Properties predicted by machine learning (not simulated directly).

Al3Sc(111) on MoO2(−101) (tugarinovite structure) / ML-r2SCAN+rVV10 (remark: this method failed a lab check) / W_sep 2.26 J m⁻²
Os(0001) coating on Ti2N(110) (anti-rutile structure) / ML-r2SCAN+rVV10 (remark: this method failed a lab check) / W_sep 4.22 J m⁻²
Nb(110) coating on SrSnO3(001) (orthorhombic perovskite structure) / ML-r2SCAN+rVV10 (remark: this method failed a lab check) / W_sep 3.58 J m⁻²
Fe(110) coating on N-terminated Ta2N(11−21) (ε-Fe2N structure) / ML-r2SCAN+rVV10 (remark: this method failed a lab check) / W_sep 3.37 J m⁻²
NiAl(110) coating on Mo-terminated MoC(0001) (tungsten carbide structure) / ML-r2SCAN+rVV10 (remark: this method failed a lab check) / W_sep 4.08 J m⁻²
Pb(111) on B-ended MoB2(0001) (rhombohedral MoB2 structure) / ML-r2SCAN+rVV10 (remark: this method failed a lab check) / W_sep 1.47 J m⁻²
Pt3Sn(111) coating on V-terminated V3Si(111) (A15 structure) / ML-r2SCAN+rVV10 (remark: this method failed a lab check) / W_sep 4.15 J m⁻²
La(111) coating on Zr-terminated ZrB2(0001) (aluminium diboride structure) / ML-r2SCAN+rVV10 (remark: this method failed a lab check) / W_sep 2.68 J m⁻²